# Machine-learning estimates for real and hypothetical materials

Formula	Space group	Functional	ε2^inter(1.5 eV)
Na3Ca2Ag3Sb4	C2/m	ML-r2SCAN meta-GGA	5.65
Nb₂MnAl	P2₁/m	ML-r2SCAN meta-GGA	32.8
Ta2Au	Fmmm	ML-r2SCAN meta-GGA	27.3
OYGa	P6₃/mmc	ML-r2SCAN meta-GGA	16.4
BaAuIr₂Al	I4mm	ML-r2SCAN meta-GGA	23.1
Mg4Ir2Sn3Ge2	C2/m	ML-r2SCAN meta-GGA	21.8
Sc6ReSb2	P-62m	ML-r2SCAN+rVV10	22.6
ordered Zr₀.₇₅Hf₀.₂₅	Pmmn	ML-r2SCAN meta-GGA	33.3
Ba2Pd2Al	R-3m	ML-r2SCAN+rVV10	11.1
SrMo₂LaGe	P4/nmm	ML-r2SCAN meta-GGA	20.3
Ba₂Zn₃Sn₄Ge	P-4m2	ML-r2SCAN meta-GGA	20.7
BaPdPt₂Fe	I-4m2	ML-r2SCAN meta-GGA	22.7
Mg₄InSn	P4/mmm	ML-r2SCAN meta-GGA	6.05
SrLa₂Al	P4/mmm	ML-r2SCAN meta-GGA	23.5
Mo₂NiTi₆	C2/m	ML-r2SCAN meta-GGA	33.9
Ba₈Co₃Pt	R-3m	ML-r2SCAN+rVV10	13.8